Read every value below as a machine-learned estimate of what the stated method would give, not as a calculation or measurement. Some random noise has been added.

Our ML-estimated HSE06 estimate of the defect binding energy (pair and separate parts all uncharged, positive means bound) for a defect pair in GeO2 (P42/mnm) with an interstitial Mn atom next to the Zr interstitial is 0.13 eV.
The ML-estimated HSE06 result for the pairwise binding energy of the nearest-neighbour configuration of a vacant N site and a single Sb atom replacing N in BN (P63/mmc) (remark: all defects neutral) is about 2.7 eV.
Turning to P at a site normally held by O in the first coordination shell of P at a site normally held by O in bixbyite Sc2O3, the ML-estimated HSE06 pair binding energy (energy of the isolated neutral defects minus that of the neutral pair) amounts to 1.0 eV.
With the ML-estimated HSE06 functional, the pair binding energy for a complex of C occupying one W site and the Pd adatom at nearest-neighbour separation in monolayer WS2 (remark: all defects neutral) works out to about 3.7 eV.
With the ML-estimated HSE06 functional, the defect-pair binding energy for a single Mg atom replacing Zn in the first coordination shell of a vacant O site in ZnO (P63mc) (remark: all defects neutral) works out to about -0.3 eV.
